The following values are all machine-learning estimates of the named functional's results, rather than calculations or measurements. Some random noise has been added.

In the case of Cr replacing Sc neighboring Cr in an interstitial position in cubic Sc2O3 (Ia-3), the binding energy (positive if they attract) (between neutral defects) from ML-predicted hybrid DFT (HSE06) is 2.36 eV.
Here the binding energy (positive if they attract) (between neutral defects) for a vacancy of Ti next to interstitial Co in tetragonal SrTiO3 (I4/mcm) is given by ML-predicted hybrid DFT (HSE06) as 8.5 eV.
For reference, the ML-predicted hybrid DFT (HSE06) binding energy (neutral pair from neutral constituents, positive = bound) for C incorporated on the P sublattice neighboring Ge incorporated on the In sublattice in indium monophosphide (InP) is 1.54 eV.
ML-predicted hybrid DFT (HSE06) pair binding energy for neutral defects (> 0 is attractive) for the Vac_Se-Na_Zn associate in cubic ZnSe: 3.3 eV.
Note that the ML-predicted hybrid DFT (HSE06) defect binding energy (pair and separate parts all uncharged, positive means bound) for the nearest-neighbour pair of silver occupying one Mo site and zirconium on the Mo sublattice in 1L-MoS2 is 0.6 eV.
Method: ML-predicted hybrid DFT (HSE06); property: binding energy (positive means attraction) for neutral defects; structure: a H atom occupying a Te lattice site adjacent to interstitial Ni in cubic ZnTe; value: 1.85 eV.
Next is the Au_i–Se_S complex in zinc blende ZnS, where ML-predicted hybrid DFT (HSE06) puts the Eb for neutral pair from neutral constituents (isolated defects minus complex) at 0.32 eV.
Note that the ML-predicted hybrid DFT (HSE06) binding energy (positive if they attract) (between neutral defects) for C on O's site next to Ru on Si's site in Si2N2O (Cmc21) is 3.6 eV.
